ML estimates for known or invented materials (not first-principles results).

We ran ML-r²SCAN+rVV10 on the (10-11) surface of RuPt2Au (R-3m) and found that its surface energy is 2.11 J/m2.
When a Ti2Pd3/GaAs (001) stack is calculated with ML-r²SCAN with HSE06 band edges (remark: this method failed a lab check), the electron barrier is 0.60 eV.
We ran ML-r²SCAN+rVV10 on amorphous Ti58Hf23Al19 oxide (remark: a learned potential made the glass) and found that its density is 5.27 g/cm³.
When TiTa2SnC2 (P-6m2) is calculated with ML-r²SCAN, the energy of formation is -0.63 eV/atom.